Neural-network predictions (not calculations)

ML-r²SCAN run on CaHgSn2(SO4)6 (space group #146) finished: bulk modulus B = 42 GPa